Every entry in this file is a machine-learned estimate of what the listed functional would return, not a calculated or measured result. Some random noise has been added.

Property: best-site segregation energy (interface minus semiconductor interior); system: the Cl interstitial at the boundary between Si(111) and a film of TiB2 (remark: an idealized interface); estimated r2SCAN value: about -1.6 eV.
Turning to substitutional Be on the Si site at the plane of contact between Er2Pt (relaxed from COD 1524412) and Si(001) (remark: an idealized interface), the estimated r2SCAN segregation energy (energy change on moving the dopant from inside the semiconductor to its most stable interface site) amounts to about -1.7 eV.
Going by estimated r2SCAN, the best-site segregation energy (interface minus semiconductor interior) for interstitial Mn where amorphous Tm0.9Zn0.1O1.45 meets Ge(001) (remark: an idealized interface; a learned potential made the glass) should be -4.5 eV.
The estimated r2SCAN result for the segregation energy (dopant energy at the best interface site minus that inside the semiconductor) of substitutional P at the interface between ZrNi2Ga and Ge(110) (remark: an idealized interface) is -1.9 eV.
Applied to Te on the Si sublattice at an interface site in the Ni3Si/SiGe(001) stack (remark: an idealized interface), estimated r2SCAN gives the interface segregation energy (lowest-energy interface site minus semiconductor bulk site) as -1.98 eV.
The bulk-to-interface segregation energy that estimated r2SCAN assigns to an interface between Rh and Ge(110) containing a single B interstitial (remark: an idealized interface) is -3.3 eV.
If estimated r2SCAN is used for an interface between ScGe and SiGe(001) containing the S_i defect (remark: an idealized interface), the resulting bulk-to-interface transfer energy (dopant energy at the best interface site minus that in the semiconductor) is -2.19 eV.
Q: What is the estimated r2SCAN dopant segregation energy for the Na_i defect in the interfacial region of amorphous Ga0.9Al0.1O1.5/Si(001) (remark: an idealized interface; a learned potential made the glass)? A: -3.7 eV.
In estimated r2SCAN, the segregation energy (energy change on moving the dopant from inside the semiconductor to its most stable interface site) associated with a single Na interstitial sitting between the Nb film and the Ge(111) surface (remark: an idealized interface) is -0.80 eV.
The table lists the estimated r2SCAN interfacial dopant segregation energy for the Pt interstitial at the NiSi2/Ge(001) interface (remark: an idealized interface) as about -2.0 eV.
